{"formula": "ZnInAsSe", "sg": "R3m", "case": "Sn_In defect", "xc": "an ML model of the study of a defect (r2SCAN+rVV10, against HSE06's band edges)", "remark": "further charges may be stable", "energy of formation of the defect with the Fermi energy at the gap centre, in the growth limit that favours it [eV]": -0.1}
{"formula": "SrZn2O3", "sg": "Immm", "xc": "ML-HSE06 with spin-orbit coupling where it matters, over all directions", "conduction-band effective mass [m0]": 0.3}
{"formula": "amorphous Ta51Si25Zr24 oxide", "xc": "ML-r2SCAN+rVV10", "remark": "a learned potential made the glass", "formation energy per atom (E_form) [eV atom⁻¹]": -3.1}
{"formula": "Fm-3m LaH2(111) on I-42d CuGaSe2(101)", "xc": "ML-r2SCAN+rVV10", "remark": "this method failed a lab check", "work of separation (WoS) [J/m^2]": 1.4}
{"formula": "amorphous 45.9SiO2-36.5TiO2-9.4La2O3-8.2Ta2O5 (mol%)", "xc": "ML-r2SCAN with HSE06's shift", "remark": "a learned potential made the glass; this method failed a lab check", "predicted Tauc optical gap [eV]": 4.5}
{"formula": "SrZrO3/Sr0.5Pb0.5ZrO3 on SrZr0.5Sn0.5O3(001)", "xc": "an ML model of a dielectric-dependent hybrid + spin-orbit coupling", "remark": "this method failed a lab check", "VBO (SrZrO3 relative to Sr0.5Pb0.5ZrO3) [eV]": -1.3}
{"formula": "BaInGe2Se6", "sg": "C2/c", "xc": "ML-r2SCAN+D4", "enthalpy of formation [eV atom⁻¹]": -0.8}
{"formula": "PbSe(100) (Fm-3m)/CaSnAs2(100) (I-42d) heterointerface", "xc": "ML-r2SCAN+rVV10 with HSE06 band edges", "VBO (PbSe relative to CaSnAs2) [eV]": 0.0}
{"formula": "Hg3GeCl2", "sg": "R32", "xc": "ML-DFT-HSE06", "predicted E_g [eV]": 1.2}
{"formula": "InAs/Zn0.4375Cd0.3125Mg0.25Se0.625Te0.375 on MgSe(110)", "xc": "ML-HSE06 + spin-orbit coupling", "remark": "this method failed a lab check", "VBO (InAs relative to Zn0.4375Cd0.3125Mg0.25Se0.625Te0.375) [eV]": 0.7}
{"formula": "(102) K2CoN surface", "sg": "I4/mcm", "xc": "ML-DFT-r2SCAN", "ionization potential (IP) [eV]": 1.7}
{"formula": "Ca2AuSb", "sg": "Fm-3m", "case": "Ge_Sb defect", "xc": "ML-DFT-HSE06", "remark": "further charges may be stable", "(0/-1) level relative to the valence band maximum [eV]": 0.0}
{"formula": "Fe(111) (Im-3m) contact on Sr3P4(010) (Fdd2)", "xc": "ML-r2SCAN+rVV10 with HSE06 band edges", "remark": "this method failed a lab check", "E_c − E_F at the interface [eV]": 0.5}
{"formula": "NaAgPaSe3", "sg": "Cmcm", "xc": "ML-DFT-r2SCAN", "conduction-band effective mass [m0]": 8}
{"formula": "TiMnPd2As2", "sg": "P-3m1", "xc": "ML-DFT-r2SCAN", "predicted E_g [eV]": 0.0}
{"formula": "MnAu5Al2", "sg": "I4/mmm", "xc": "ML-DFT-r2SCAN", "rigidity modulus [GPa]": 27}
{"formula": "Cu2GeS3", "sg": "Cc", "case": "Sb_Ge defect", "xc": "ML-DFT-HSE06", "remark": "further charges may be stable", "(0/-1) level relative to the valence band maximum [eV]": 0.7}
{"formula": "CuSb31O48", "sg": "P1", "xc": "ML-DFT-r2SCAN", "predicted E_g [eV]": 0.8}
{"formula": "β-Al0.5In0.25Ga1.25O3/β-Al1.5In0.25Ga0.25O3 heterostructure on a (−201) β-Al1.25In0.25Ga0.5O3 substrate", "xc": "an ML model of a dielectric-dependent hybrid + spin-orbit coupling", "remark": "this method failed a lab check", "CBO (β-Al1.5In0.25Ga0.25O3 relative to β-Al0.5In0.25Ga1.25O3) [eV]": 0.7}
{"formula": "amorphous 40.8Y2O3-40CaO-19.2Al2O3 (mol%)", "xc": "ML-r2SCAN+rVV10", "remark": "a learned potential made the glass", "Young modulus [GPa]": 101}
{"formula": "double perovskite Sr2LaBiO6", "xc": "ML-DFT-HSE06", "predicted E_g [eV]": 3.6}
{"formula": "(103) ReF4 surface", "sg": "I4/mmm", "xc": "ML-DFT-r2SCAN", "surface energy [J/m^2]": 0.3}
{"formula": "Mg2GeO4(111) (Fd-3m)/Sr3BiN(100) (Pm-3m) heterointerface", "xc": "ML-r2SCAN+rVV10 with HSE06 band edges", "VBO (Mg2GeO4 relative to Sr3BiN) [eV]": -4.4}
{"formula": "Ru2MnAl", "sg": "Fm-3m", "case": "Ru–Mn antisite pair, charge: 0", "xc": "ML-DFT-r2SCAN", "formation energy of a close antisite pair [eV]": 0.7}
{"formula": "GeSeO4", "sg": "C2/c", "case": "Va_O defect", "xc": "ML-DD-RSH-CAM", "remark": "further charges may be stable", "(0/-1) level relative to the valence band maximum [eV]": 5.6}
{"formula": "In5Ag2Te8S", "sg": "P2/c", "xc": "ML-r2SCAN+rVV10", "predicted E_g [eV]": 0.0}
{"formula": "La3NdNb4O16", "sg": "R-3c", "case": "O vacancy, in the growth that favours it most", "xc": "ML-r2SCAN with HSE06 band edges", "remark": "further charges may be stable", "defect formation energy E^f for a mid-gap Fermi level [eV]": -0.6}
{"formula": "CuAlS2(110) (I-42d)/CdO(100) (Fm-3m) heterointerface", "xc": "ML-r2SCAN+rVV10 with HSE06 band edges", "VBO (CuAlS2 relative to CdO) [eV]": 1.0}
{"formula": "(001) SrSnIr2O6 surface", "sg": "C2/m", "xc": "ML-DFT-r2SCAN", "ionization potential (IP) [eV]": 1.5}
{"formula": "amorphous Ge10Sb8Te55Se27", "xc": "ML-r2SCAN+D3", "remark": "a learned potential made the glass", "formation energy per atom (ΔE_f) [eV atom⁻¹]": 0.0}
{"formula": "YAgSn2Se4", "sg": "P2/m", "xc": "ML-DFT-r2SCAN", "bulk modulus B [GPa]": 57}
{"formula": "(001) Cu11Nb6O26 surface", "sg": "P-1", "case": "from the bulk band edges", "xc": "ML-DFT-HSE06", "ionization potential (IP) [eV]": 7.9}